1. amorphous zirconium hafnium barium oxynitride (Hf/(Zr+Hf+Ba) = 0.3, Ba/(Zr+Hf+Ba) = 0.13, N/(N+O) = 0.3): ML-r²SCAN (remark: a learned potential made the glass) static dielectric constant 23.0
2. amorphous Ge23Te52S25: ML-r²SCAN (remark: a learned potential made the glass) static dielectric constant 17.5
3. a-Ge$_{0.34}$Si$_{0.27}$Se$_{0.39}$: ML-r²SCAN (remark: a learned potential made the glass) static dielectric constant 13.5
4. a-Ti$_{0.53}$Ge$_{0.47}$O$_{2}$: ML-r²SCAN (remark: a learned potential made the glass) static dielectric constant 13.7
5. a-B$_{0.38}$C$_{0.62}$ (3.013 g/cm3): ML-r²SCAN (remark: a learned potential made the glass) static dielectric constant 15.2
6. a-Sr$_{0.12}$Si$_{0.12}$Se$_{0.76}$: ML-r²SCAN (remark: a learned potential made the glass) static dielectric constant 9.6
7. a-Al$_{0.47}$Hf$_{0.43}$Ti$_{0.1}$O$_{1.77}$: ML-r²SCAN (remark: a learned potential made the glass) static dielectric constant 14.8
8. a-Ga$_{0.48}$Fe$_{0.11}$Ge$_{0.41}$: ML-r²SCAN (remark: a learned potential made the glass) static dielectric constant 22.0
9. amorphous Si53Ga47 oxide: ML-r²SCAN (remark: a learned potential made the glass) static dielectric constant 6.32
10. a-La$_{0.34}$Sr$_{0.31}$Zr$_{0.28}$Hf$_{0.07}$O$_{1.52}$: ML-r²SCAN (remark: a learned potential made the glass) static dielectric constant 20.4
11. a-Ge$_{0.31}$Si$_{0.63}$Se$_{0.06}$: ML-r²SCAN (remark: a learned potential made the glass) static dielectric constant 16.2
12. a-Al$_{0.13}$Si$_{0.65}$C$_{0.03}$N$_{0.19}$ (2.865 g/cm3): ML-r²SCAN (remark: a learned potential made the glass) static dielectric constant 16.7
13. amorphous In52Si31Lu9Zr8 oxide: ML-r²SCAN (remark: a learned potential made the glass) static dielectric constant 12.3
14. amorphous silicon aluminum oxynitride (Al/(Si+Al) = 0.37, N/(N+O) = 0.08): ML-r²SCAN (remark: a learned potential made the glass) static dielectric constant 5.45
15. amorphous La71Al29 oxide: ML-r²SCAN (remark: a learned potential made the glass) static dielectric constant 21.5
16. a-Sn$_{0.3}$Se$_{0.26}$S$_{0.44}$: ML-r²SCAN (remark: a learned potential made the glass) static dielectric constant 13.2
17. amorphous Ti84Cu16 oxide: ML-r²SCAN (remark: a learned potential made the glass) static dielectric constant 30.0
18. amorphous Si76Lu24 oxynitride with 37% N: ML-r²SCAN (remark: a learned potential made the glass) static dielectric constant 8.4
19. amorphous Ge53In9S21Se17: ML-r²SCAN (remark: a learned potential made the glass) static dielectric constant 23.3
20. amorphous La54In20Si19Al7 oxide: ML-r²SCAN (remark: a learned potential made the glass) static dielectric constant 18.3
21. amorphous In86Sn8Al6 oxide: ML-r²SCAN (remark: a learned potential made the glass) static dielectric constant 15.7
22. amorphous SiO2–Al2O3–B2O3 (66.7 mol% SiO2, 18.7 mol% Al2O3, 14.7 mol% B2O3): ML-r²SCAN (remark: a learned potential made the glass) static dielectric constant 4.48
23. a-Ge$_{0.07}$Sb$_{0.18}$Se$_{0.42}$S$_{0.33}$: ML-r²SCAN (remark: a learned potential made the glass) static dielectric constant 13.0
24. amorphous Si44Ta31La25 oxide: ML-r²SCAN (remark: a learned potential made the glass) static dielectric constant 12.0